crystal & symmetry & method & reflectance (450 nm) [%] \\
\hline
Ni$_3$InO & Pm-3m, no. 221 & ML-r2SCAN meta-GGA & 39.7 \\